# Learned estimates of DFT results for materials that may not exist (not calculations)

the indium phosphide/a-B0.7Si0.3O1.65 interface was studied in ML-r2SCAN with hybrid band edges (remark: a learned potential made the glass; this method failed a lab check), where its conduction band offset (CBO, B0.7Si0.3O1.65 relative to InP) equals 4.91 eV.

the single-layer tungsten disulfide/a-GeO1.71N0.19 interface was studied in ML-r2SCAN with hybrid band edges (remark: a learned potential made the glass; this method failed a lab check), where its conduction band offset (CBO, Ge1O1.71N0.19 relative to WS2) equals 0.21 eV.